Surrogate-model predictions

At the surrogate r2SCAN+rVV10 level, P4/mmm TiAl(001) on I4/mcm TiSb2(112) shows a work of interfacial separation of 3.28 J m-2.
According to surrogate r2SCAN+rVV10, hexagonal PdTe(10-10) deposited on bcc V(100) has a work of interfacial separation of 3.32 J m-2.
According to surrogate r2SCAN+rVV10, P-6m2 TaN(10-10) on I4/mmm Ba4As2O(110) (remark: this method failed a lab check: work of separation) has a work of interfacial separation of 0.71 J m-2.
According to surrogate r2SCAN+rVV10, α-Ti3SiC2(0001) deposited on trirutile Bi2MgO6(101) (remark: this method failed a lab check: work of separation) has a work of interfacial separation of 7.59 J m-2.
According to surrogate r2SCAN+rVV10, fcc Al(111) deposited on cubic HfC(100) has a work of interfacial separation of 2.26 J m-2.
At the surrogate r2SCAN+rVV10 level, tetragonal MgSiAs2(001) deposited on tetragonal PrOCl(001) shows a work of interfacial separation of 0.45 J m-2.
At the surrogate r2SCAN+rVV10 level, cubic LaTe(100) deposited on α-MoGe2(101) shows a work of interfacial separation of 1.91 J m-2.
According to surrogate r2SCAN+rVV10, tetragonal CuAu(001) deposited on cubic Rb2TeCl6(100) (remark: this method failed a lab check: work of separation) has a work of interfacial separation of 0.45 J m-2.